Surrogate-model predictions for known or invented materials (not calculations).

When monoclinic Ba2S3Y (No. 12) is calculated with ML-r²SCAN+rVV10, the unscreened plasma energy of the conduction electrons is 3.45 eV.